All results below come from a machine-learned surrogate that estimates what the named method would give; none is a calculation or measurement. Some random noise has been added.

[ML-estimated HSE06] The binding energy (separated minus paired, all defects neutral) for the nearest-neighbour configuration of an extra Mo atom between lattice sites and Cr at an interstitial site in TiO2 (I41/amd) is 0.7 eV.
The ML-estimated HSE06 data give the pairing energy (isolated neutral defects minus neutral pair, positive if bound) for the first-neighbour pair formed by the Fe-on-Te substitution and a single Fe atom replacing Te in monolayer MoTe2 as 0.9 eV.
The table lists the ML-estimated HSE06 defect-defect binding energy for Y occupying one Ga site and Pt at an interstitial site side by side in In0.5Ga0.5As, with In and Ga in alternate (001) planes (the real alloy is mostly random) (remark: all defects neutral) as about 1.2 eV.
For a system consisting of Mn at an interstitial site and As at a site normally held by O in adjacent positions in the In2O3 lattice, the ML-estimated HSE06 defect binding energy (pair and separate parts all uncharged, positive means bound) is 1.65 eV.
Going by ML-estimated HSE06, the defect-pair binding energy for S substituting for P immediately neighbouring a single Br atom replacing P in GaP (F-43m) (remark: all defects neutral) should be 0.58 eV.
This section concerns one Ta atom in place of a host Ge atom and substitutional Sr on the Ge site side by side in GeO2 (P3121) (remark: all defects neutral), whose defect-defect binding energy in ML-estimated HSE06 is about 4.6 eV.
The entry for the nearest-neighbour configuration of one Li atom in an interstitial position and a single vanadium interstitial in C (Fd-3m) records the ML-estimated HSE06 pair binding strength (energy by which the neutral pair lies below its separate neutral constituents) as about 3.60 eV.
